Au6Sn5 (Immm, No. 71) by ML-r2SCAN meta-GGA -> cohesive energy Ec 3.36 eV atom⁻¹